Machine-learning estimates, not calculations

ZrO2, mobile interstitial Sn [+4], tetragonal by ML-HSE06 => diffusion barrier 2.49 eV
SiC, interstitially diffusing Mg in the +2 charge state, 3C by estimated HSE06 => energy barrier for diffusion (excluding formation) 2.39 eV
GaSb in F-43m, interstitial Ta atom carrying total charge +2, zinc-blende by ML-estimated r2SCAN => migration barrier 1.62 eV